Surrogate-model predictions

I4/mcm Ta5Si3(110) on Pm-3m Pd3Sn(110) by estimated r2SCAN+rVV10 => work of separation 3.95 J/m²